Machine-learning estimates, not calculations

{"compound": "hexagonal gallium nitride", "system": "complex formed by Sr replacing Ga and Al replacing Ga", "method": "ML-estimated hybrid DFT (HSE06)", "pairing energy (isolated defects minus complex) for Al_Ga[0] + Sr_Ga[1+] ⇌ (Al_Ga–Sr_Ga)[1+] [eV]": 0.14}